Surrogate-model predictions

V(110) on WO3(−101) | ML-estimated r²SCAN+rVV10 (remark: this method failed a lab check: a work of adhesion's change between two substrates) | work of separation 2.25 J/m^2
hexagonal LiO(0001)/rhombohedral Ba3Nb2O8(0001) interface | ML-estimated r²SCAN+rVV10 | work of separation 1.54 J/m^2
P63/mmc LiO(0001) on R-3 MgPSe3(0001) | ML-estimated r²SCAN+rVV10 | work of separation 0.34 J/m^2
tetragonal TiAl3(101)/rhombohedral KSmS2(0001) interface | ML-estimated r²SCAN+rVV10 (remark: this method failed a lab check: work of separation) | work of separation 0.35 J/m^2
bcc Na(111)/rhombohedral CrGeTe3(0001) interface | ML-estimated r²SCAN+rVV10 (remark: this method failed a lab check: work of separation) | work of separation 0.63 J/m^2
tetragonal CdZnTe2(001) [zincblende (100)]/rhombohedral GeTe(11-20) interface | ML-estimated r²SCAN+rVV10 | work of separation 0.39 J/m^2
orthorhombic V3B4(001)/B2 TiRe(111) interface | ML-estimated r²SCAN+rVV10 | work of separation 5.61 J/m^2
rhombohedral CaCO3(10-14)/pyroxene-type BiGaO3(001) interface | ML-estimated r²SCAN+rVV10 | work of separation 0.88 J/m^2
P-6m2 NbN(10-11) on Fd-3m Si(100) | ML-estimated r²SCAN+rVV10 (remark: this method failed a lab check: work of separation) | work of separation 2.72 J/m^2
P4/mmm FePd(101) on Pnnm FeSe2(010) | ML-estimated r²SCAN+rVV10 (remark: this method failed a lab check: work of separation) | work of separation 2.09 J/m^2
Fm-3m Cu(110) on P4/nmm BaHI(001) | ML-estimated r²SCAN+rVV10 (remark: this method failed a lab check: work of separation) | work of separation 0.5 J/m^2
Im-3m Ta(100) on P4/mmm TaRu(101) | ML-estimated r²SCAN+rVV10 | work of separation 4.43 J/m^2
hexagonal Ru(10-10)/trigonal AgScSe2(10-10) interface | ML-estimated r²SCAN+rVV10 (remark: this method failed a lab check: work of separation) | work of separation 2.34 J/m^2
Pm-3m Ti3AlC(100) on Fm-3m ThSe(100) | ML-estimated r²SCAN+rVV10 | work of separation 2.68 J/m^2
P63/mmc CuS(0001) on P21/c LaVO4(001) | ML-estimated r²SCAN+rVV10 (remark: this method failed a lab check: work of separation) | work of separation 0.66 J/m^2
rhombohedral RbSmSe2(0001)/cubic GaN(110) interface | ML-estimated r²SCAN+rVV10 | work of separation 0.43 J/m^2
fcc Pd(110)/tetragonal Mo5Si3(110) interface | ML-estimated r²SCAN+rVV10 | work of separation 4.89 J/m^2
Fm-3m YSe(100) on Fdd2 Y3Ge5(011) | ML-estimated r²SCAN+rVV10 | work of separation 1.33 J/m^2
perovskite Ti3AlC(100)/fcc Ag(110) interface | ML-estimated r²SCAN+rVV10 | work of separation 2.45 J/m^2
hexagonal Sc5Si3(10-10)/rhombohedral KLaO2(10-14) interface | ML-estimated r²SCAN+rVV10 (remark: this method failed a lab check: work of separation) | work of separation 1.19 J/m^2
antifluorite Na2Te(110)/chalcopyrite AgInTe2(110) interface | ML-estimated r²SCAN+rVV10 | work of separation 0.44 J/m^2
tetragonal CrO2(100)/fcc Rh(110) interface | ML-estimated r²SCAN+rVV10 | work of separation 2.21 J/m^2
tetragonal TaO2(110)/cubic Cs2PtCl6(100) interface | ML-estimated r²SCAN+rVV10 (remark: this method failed a lab check: work of separation) | work of separation 0.78 J/m^2
cubic TbHg(110)/trigonal NiTe2(0001) interface | ML-estimated r²SCAN+rVV10 | work of separation 1.78 J/m^2
TiAl(101) on Ta2O5(111) | ML-estimated r²SCAN+rVV10 (remark: this method failed a lab check: a work of adhesion's change between two substrates) | work of separation 1.82 J/m^2
Sb(0001) on N-terminated Ta2N(11−21) | ML-estimated r²SCAN+rVV10 (remark: this method has passed no lab check, and failed one on pairs that react) | work of separation 0.63 J/m^2
fcc Pd(110)/cubic Cu3TaS4(110) interface | ML-estimated r²SCAN+rVV10 (remark: this method failed a lab check: work of separation) | work of separation 2.07 J/m^2
P42/mnm Ti2N(111) on Immm Li2PdO2(001) | ML-estimated r²SCAN+rVV10 (remark: this method failed a lab check: work of separation) | work of separation 2.65 J/m^2
Pnnm NiSb2(010) on I-42m Zr3GeO8(101) | ML-estimated r²SCAN+rVV10 (remark: this method failed a lab check: work of separation) | work of separation 0.72 J/m^2
Pm-3m VTc(110) on P6/mmm LaZn5(10-10) | ML-estimated r²SCAN+rVV10 | work of separation 3.5 J/m^2
Ca(001) on Sc-terminated ScB2(11−21) | ML-estimated r²SCAN+rVV10 (remark: this method has passed no lab check, and failed one on pairs that react) | work of separation 1.33 J/m^2
cubic LuMg(110)/rhombohedral HgIn(01-12) interface | ML-estimated r²SCAN+rVV10 | work of separation 2.07 J/m^2